Estimated by a model fitted to DFT

The 0 state of the interstitial Mn atom in Al2O3 (corundum) was studied in estimated r2SCAN, where its migration barrier equals 2.43 eV. Within ML-estimated r2SCAN, P atom at an interstitial site in the +1 charge state in CdTe in F-43m (zinc-blende) is found to have a migration energy of 0.58 eV. Ti substituting for Ga next to interstitial Cr in InGaZnO4 in P2/m (an ordered alloy) was studied in estimated HSE06 (remark: shallow levels aren't counted), where its thermodynamic +3/+2 level above the valence band equals 1.63 eV. Within ML-predicted HSE06, substitutional copper on the zinc sublattice paired with a manganese atom at an interstitial site in zinc-blende ZnSe in F-43m is found to have a binding energy, neutral complex from neutral partners of 2.2 eV. Interstitial Zr beside a Ga atom occupying an O site in monoclinic ZrO2 in P21/c was studied in ML-predicted HSE06, where its complex binding energy, Ga_O(-2) + Zr_i(-1) → Ga_O–Zr_i(-3) equals 1.08 eV. Within ML-predicted HSE06, the 1NN complex of In on the Hf sublattice with a single Mo atom replacing Hf in monoclinic HfO2 in P21/c (remark: shallow levels aren't counted) is found to have a transition level for 0/-1 relative to the VBM of 3.5 eV. Within ML-HSE06, the Be_In-F_O complex in bixbyite In2O3 is found to have a binding energy associated with Be_In(-1) + F_O(+1) → Be_In–F_O(0) of 0.9 eV. Interstitial Ge paired with Nb occupying one Ge site at nearest-neighbour distance in quartz-type GeO2 was studied in ML-HSE06 (remark: shallow levels aren't counted), where its transition level above valence band (+3/+2) equals 2.79 eV. A vacancy of Ge next to interstitial Mn in alpha-Ge was studied in ML-HSE06, where its pair binding energy for a Fermi level at the valence band's top equals 2.01 eV. Interstitial Li with a single Nb atom replacing Ti as its nearest neighbour in rutile (TiO2) was studied in ML-estimated HSE06, where its binding energy, neutral complex from neutral partners equals -0.04 eV. A vacancy left by a missing Zr atom paired with Y substituting for Zr at nearest-neighbour distance in HfZrO4 in Pc (an ordered alloy) was studied in estimated HSE06 (remark: shallow levels aren't counted), where its thermodynamic -2/-3 level above the valence band equals 1.89 eV. Interstitial Ag in the +2 charge state in rock-salt MgO was studied in ML-estimated r2SCAN, where its migration enthalpy equals 0.79 eV. Within estimated r2SCAN, interstitial In in the +1 charge state in β-Ga2O3 is found to have a migration enthalpy of 0.91 eV. Cl at a site normally held by As next to a single Ga atom replacing As in zinc-blende GaAs was studied in estimated HSE06, where its equilibrium binding energy at the valence band's top equals 0.12 eV. Within ML-estimated HSE06, Sb replacing a Si atom paired with substitutional Sn on the Si sublattice in alpha-quartz SiO2 (remark: shallow levels aren't counted) is found to have a +1/-1 level relative to the VBM of 4.47 eV. Within surrogate HSE06, an As_Se substitution next to Mn in place of one W atom in bulk 2H-WSe2 is found to have a binding energy when E_F lies at mid-gap of 0.38 eV.